# Learned estimates of DFT results (not first-principles results)

ML-r2SCAN predicts that O₆RhSmSr₃ (R3̄c) has an electron Fröhlich coupling constant of 5.